Machine-learning estimates, not calculations

A lithium–aluminum defect pair (Li(Si)–Al(Si)) in β-trisilicon tetranitride was studied in surrogate HSE06, where its binding energy (positive if they attract) (Al_Si(0) + Li_Si(0) → Al_Si–Li_Si(0)) equals 0.72 eV.
A beryllium–fluorine defect pair (Be(i)–F(O)) in hafnium zirconate [Pc, no. 7] (an ordered alloy) was studied in surrogate HSE06, where its binding energy (positive if they attract) (Fermi level at mid-gap) equals -0.31 eV.
Within ML-predicted HSE06, a zinc–aluminum defect pair (Zn(Si)–Al(Si)) in elemental silicon is found to have a binding energy (positive if they attract) (Al_Si(-1) + Zn_Si(+1) → Al_Si–Zn_Si(0)) of 1.16 eV.
Within surrogate HSE06, B on C's site next to interstitial N in 4H-SiC [P63mc] is found to have a binding energy (positive if they attract) (between neutral defects) of 2.21 eV.
A scandium–gallium defect pair (Sc(Si)–Ga(Si)) in alpha-quartz silicon(IV) oxide was studied in ML-estimated HSE06, where its binding energy (positive if they attract) (Ga_Si(-1) + Sc_Si(-1) → Ga_Si–Sc_Si(-2)) equals -1.21 eV.
Within ML-predicted HSE06, a cobalt–strontium defect pair (Co(i)–Sr(Ge)) in zinc blende GeSi [F-43m, no. 216] (an ordered alloy) is found to have a binding energy (positive if they attract) (Sr_Ge(-1) + Co_i(+1) → Sr_Ge–Co_i(0)) of 0.9 eV.
A carbon–arsenic defect pair (C(Si)–As(Si)) in disilicon dinitride oxide [Cmc21, no. 36] was studied in surrogate HSE06, where its binding energy (positive if they attract) (As_Si(+1) + C_Si(0) → As_Si–C_Si(+1)) equals 0.37 eV.
Mo on Hf's site next to Ta on Hf's site in HfO2 [Pca21] was studied in surrogate HSE06, where its binding energy (positive if they attract) (Fermi level at the host's own trapped hole's level) equals -0.08 eV.
An oxygen–vacancy defect pair (O(i)–V(Al)) in alpha-aluminium oxide was studied in ML-predicted HSE06, where its binding energy (positive if they attract) (v_Al(-1) + O_i(0) → v_Al–O_i(-1)) equals 2.64 eV.
A calcium–carbon defect pair (Ca(Al)–C(Al)) in aluminium nitride was studied in estimated HSE06, where its binding energy (positive if they attract) (between neutral defects) equals 4.3 eV.
A lithium–copper defect pair (Li(i)–Cu(i)) in monoclinic gallia was studied in ML-estimated HSE06, where its binding energy (positive if they attract) (Cu_i(-1) + Li_i(+1) → Cu_i–Li_i(0)) equals 0.89 eV.
Sn on Si's site next to Y on Hf's site in HfSiO4 [I41/amd] was studied in estimated HSE06, where its binding energy (positive if they attract) (Sn_Si(-2) + Y_Hf(-1) → Sn_Si–Y_Hf(-3)) equals -0.48 eV.
Within ML-estimated HSE06, a vanadium interstitial defect paired with a chromium interstitial defect in carbon [Fd-3m, no. 227] is found to have a binding energy (positive if they attract) (Cr_i(+1) + vanadium_i(+1) → Cr_i–vanadium_i(+2)) of 1.12 eV.
A tellurium–magnesium defect pair (Te(As)–Mg(In)) in CuAu-I ordered As2GaIn (an ordered alloy) was studied in estimated HSE06, where its binding energy (positive if they attract) (Mg_In(-1) + Te_As(+1) → Mg_In–Te_As(0)) equals 0.43 eV.
A beryllium–oxygen defect pair (Be(i)–O(N)) in gallium mononitride was studied in estimated HSE06, where its binding energy (positive if they attract) (between neutral defects) equals 0.04 eV.
Interstitial F next to interstitial vanadium (V, which isn't a vacancy) in monoclinic ZrO2 [P21/c] was studied in ML-predicted HSE06, where its binding energy (positive if they attract) (F_i(-1) + vanadium_i(+3) → F_i–vanadium_i(+2)) equals 1.02 eV.
C on La's site next to Sr on La's site in rhombohedral LaAlO3 [R-3c] was studied in estimated HSE06, where its binding energy (positive if they attract) (C_La(+3) + Sr_La(-1) → C_La–Sr_La(+2)) equals 0.8 eV.
Within ML-predicted HSE06, a tungsten–sodium defect pair (W(Ge)–Na(Ge)) in rutile germanium oxide [P42/mnm, no. 136] is found to have a binding energy (positive if they attract) (Na_Ge(-1) + W_Ge(+2) → Na_Ge–W_Ge(+1)) of 1.52 eV.
A gallium–iron defect pair (Ga(Sn)–Fe(Sn)) in cassiterite (tin(IV) oxide) was studied in estimated HSE06, where its binding energy (positive if they attract) (between neutral defects) equals 0.89 eV.
A molybdenum–molybdenum defect pair (Mo(W)–Mo(W)) in 2H-tungsten(IV) selenide was studied in ML-predicted HSE06, where its binding energy (positive if they attract) (Fermi level at mid-gap) equals -0.16 eV.
Within surrogate HSE06, Sc on In's site next to a vacancy of O in bixbyite In2O3 [Ia-3] is found to have a binding energy (positive if they attract) (Fermi level at the host's own trapped hole's level) of -0.15 eV.
Within surrogate HSE06, Mn on Y's site next to Zn on Y's site in cubic Y2O3 [Ia-3] is found to have a binding energy (positive if they attract) (Mn_Y(+1) + Zn_Y(+1) → Mn_Y–Zn_Y(+2)) of 0.5 eV.
Within ML-estimated HSE06, a zirconium–sulfur defect pair (Zr(Si)–S(O)) in zircon (ZrSiO4) is found to have a binding energy (positive if they attract) (Fermi level at mid-gap) of 0.14 eV.
A sodium–rhenium defect pair (Na(i)–Re(Mo)) in molybdenite (molybdenum(IV) sulfide) [P63/mmc, no. 194] was studied in surrogate HSE06, where its binding energy (positive if they attract) (Re_Mo(0) + Na_i(+1) + e⁻ → Re_Mo–Na_i(0)) equals -0.04 eV.
Within ML-HSE06, N on O's site next to interstitial Fe in α-SnO [P4/nmm] is found to have a binding energy (positive if they attract) (N_O(-1) + Fe_i(+2) → N_O–Fe_i(+1)) of 0.94 eV.
A vacancy–strontium defect pair (V(Ga)–Sr(Ga)) in gallium monophosphide was studied in ML-estimated HSE06, where its binding energy (positive if they attract) (Sr_Ga(-1) + v_Ga(-1) → Sr_Ga–v_Ga(-2)) equals 0.73 eV.
Within ML-predicted HSE06, a silicon–beryllium defect pair (Si(O)–Be(Sc)) in cubic scandium(III) oxide [Ia-3, no. 206] is found to have a binding energy (positive if they attract) (Be_Sc(-1) + Si_O(0) → Be_Sc–Si_O(-1)) of 1.71 eV.
Cl on O's site next to F on O's site in anatase TiO2 [I41/amd] was studied in ML-HSE06, where its binding energy (positive if they attract) (between neutral defects) equals -0.01 eV.
Within ML-estimated HSE06, a zinc–tungsten defect pair (Zn(Ga)–W(Ga)) in gallium monoarsenide is found to have a binding energy (positive if they attract) (W_Ga(+2) + Zn_Ga(-1) → W_Ga–Zn_Ga(+1)) of 0.55 eV.